Machine-learning estimates, not calculations

Cmcm TaB(010) on P4mm BaTiO3(100) was studied in surrogate r2SCAN+rVV10 (remark: this method failed a lab check: work of separation), where its work of interfacial separation equals 3.3 J/m².
Within surrogate r2SCAN+rVV10, hexagonal CdS(0001)A/cubic InP(111)A is found to have a work of interfacial separation of 0.8 J/m².
Within surrogate r2SCAN+rVV10, tetragonal W5Si3(110)/tetragonal Mo5Ge3(110) is found to have a work of interfacial separation of 5.1 J/m².
Within surrogate r2SCAN+rVV10, orthorhombic CrB4(001)/cubic Ag(110) is found to have a work of interfacial separation of 2.2 J/m².
R-3c ScBO3(10-14) on P3221 SiO2(10-10) was studied in surrogate r2SCAN+rVV10, where its work of interfacial separation equals 2.7 J/m².
cubic Ti3AlN(110)/cubic ZnGa2O4(110) was studied in surrogate r2SCAN+rVV10 (remark: this method failed a lab check: work of separation), where its work of interfacial separation equals 3.5 J/m².
cubic Ag(100)/hexagonal TiB2(10-12) was studied in surrogate r2SCAN+rVV10, where its work of interfacial separation equals 2.4 J/m².
Within surrogate r2SCAN+rVV10, hexagonal NbSe2(0001)/orthorhombic ZrPtGe(001) is found to have a work of interfacial separation of 1.3 J/m².
Within surrogate r2SCAN+rVV10, Pmn21 AgCd2GaS4(100) on P42/mnm SnO2(100) is found to have a work of interfacial separation of 1 J/m².
Within surrogate r2SCAN+rVV10, hexagonal Hf(10-10)/hexagonal Ti2GaN(10-11) is found to have a work of interfacial separation of 3.6 J/m².
Within surrogate r2SCAN+rVV10, tetragonal YB4(100)/rhombohedral Al2O3(0001) (remark: this method failed a lab check: work of separation) is found to have a work of interfacial separation of 2.5 J/m².
Within surrogate r2SCAN+rVV10, cubic LiTl(100)/hexagonal Ta3AlC2(0001) is found to have a work of interfacial separation of 2.4 J/m².
Within surrogate r2SCAN+rVV10, C2/m CoGe(001) on Fm-3m Ac(111) is found to have a work of interfacial separation of 3.2 J/m².
Within surrogate r2SCAN+rVV10, cubic LiF(100)/orthorhombic SrZrO3(001) is found to have a work of interfacial separation of 0.6 J/m².
hexagonal MoSe2(0001)/cubic ScF3(100) was studied in surrogate r2SCAN+rVV10, where its work of interfacial separation equals 0.2 J/m².
Within surrogate r2SCAN+rVV10, hexagonal TaB2(10-11)/rhombohedral CaCO3(10-14) (remark: this method failed a lab check: work of separation) is found to have a work of interfacial separation of 0.7 J/m².